Estimated by a model fitted to DFT

formula	functional	remark	work of separation W_sep [J/m2]
film of MgAg(110) [Pm3̄m] on Pb₂O₃(100) [P2₁/c]	ML-r2SCAN+rVV10	this method failed a lab check: work of separation	2.07
film of NdSb(100) [Fm3̄m] on TmAu(100) [Pm3̄m]	ML-r2SCAN+rVV10	-	1.62
Cd(0001)/Pt-terminated PtCoO₂(0001)	ML-r2SCAN+rVV10	this method has passed no lab check, and failed one on pairs that react	3.38
film of Ti₃AlC₂(0001) [P6₃/mmc] on 4H SiC(0001)B	ML-r2SCAN+rVV10	this method failed a lab check: work of separation	6.3
film of LiPb(112̄0) [R3̄m] on Sn(110) [I4₁/amd]	ML-r2SCAN+rVV10	-	0.95
film of Ni₃Se₂(101̄1) [R32] on ZnS(110) [F4̄3m]	ML-r2SCAN+rVV10	this method failed a lab check: work of separation	0.43
I-42d SiO2(100) on Fm-3m Rb2PtCl6(100)	ML-r2SCAN+rVV10	-	0.33
film of Y₂C(101̄4) [R3̄m] on Cu(100) [Fm3̄m]	ML-r2SCAN+rVV10	-	2.35
I4/mcm TiSb2(110) on R3m MoS2(0001)	ML-r2SCAN+rVV10	this method failed a lab check: work of separation	0.44
film of TiB₂(101̄2) [P6/mmm] on NbP(001) [I4₁md]	ML-r2SCAN+rVV10	-	3.94
film of Ag₂ZnSnS₄(103) [I4̄2m] on BaCu₂O₂(100) [I4₁/amd]	ML-r2SCAN+rVV10	-	1
Pm-3m Ti3InN(100) on Fdd2 Ba3P4(100)	ML-r2SCAN+rVV10	this method failed a lab check: work of separation	2.55
Fm-3m Al(100) on Pnma LaScO3(100)	ML-r2SCAN+rVV10	this method failed a lab check: work of separation	1.28
film of Nb₄O₅(101) [P4₂/nmc] on NdGa₂(101̄2) [P6/mmm]	ML-r2SCAN+rVV10	-	2.47
Im-3m Na(110) on C2/m CoGe(001)	ML-r2SCAN+rVV10	-	1.44
film of LiPd(101̄0) [P6̄m2] on Cu₂CdGeTe₄(001) [I4̄2m]	ML-r2SCAN+rVV10	this method failed a lab check: work of separation	1.6